All results below come from a machine-learned surrogate that estimates what the named method would give; none is a calculation or measurement. Some random noise has been added.

Turning to NiAl(110) on VSi-ended A15-type V3Si(001) with 1.3e15 atoms/cm² of B trapped beneath the film (remark: not checked against measurements), the ML-predicted r2SCAN relaxed separation work (lower of the values for leaving the impurity on the film or on the substrate) amounts to 2.7 J/m2.
The ML-predicted r2SCAN value of the dopant segregation energy (positive if the dopant prefers the semiconductor interior to every interface site) for C at an interstitial site at the buried interface of Mo8P5-covered Ge(001) (remark: an idealized interface) is -2.49 eV.
With the ML-predicted r2SCAN functional, the work of separation after relaxation for Zn(0001)/orthorhombic perovskite-type LaScO3(100) with an amount of B equivalent to 1/4 ML between film and substrate (remark: not checked against measurements) works out to 1.1 J/m².
Using ML-predicted r2SCAN, we find that the interface segregation energy for substitutional As on the Ge site at the interface of Ge(001) with an overlayer of amorphous Ho0.7Si0.3O1.41N0.16 (remark: an idealized interface; a learned potential made the glass) is -0.7 eV.
For the Zr2Si/Ge(001) heterointerface hosting an extra Fe atom between lattice sites (remark: an idealized interface), we find the ML-predicted r2SCAN bulk-to-interface transfer energy (dopant energy at the best interface site minus that in the semiconductor) to be -3.02 eV.
For the Y-on-Ge substitution and an interstitial W atom side by side in SiGe (remark: all defects neutral), the pairwise binding energy at the ML-predicted HSE06 level of theory is 2.3 eV.
Based on ML-predicted r2SCAN+rVV10, the relaxed interfacial work of separation for the TiN(001)/Ti-ended Ti2AlC(0001) (211 MAX structure) stack with 1/4 ML of S between the layers (remark: this method has passed no lab check, and failed one on pairs that react) is estimated at about 0.9 J/m2.
In this work, the relaxed work of separation (impurity left on the energetically preferred surface) for rutile-type RuO2(110) coated with Ni(111), with 12.8 S atoms per square nanometre at the boundary (remark: this method has passed no lab check, and failed one on pairs that react) at the ML-predicted r2SCAN+rVV10 level is 0.4 J/m2.
The ML-predicted HSE06 data give the binding energy (neutral pair relative to its separate neutral parts, positive if bound) for Cr occupying one Ga site and a single Bi atom replacing N in adjacent positions in the wurtzite GaN lattice as 1.5 eV.
For SiGe with the Cr interstitial sitting right next to an interstitial Hf atom (remark: all defects neutral), the pairwise binding energy at the ML-predicted HSE06 level of theory is 0.95 eV.
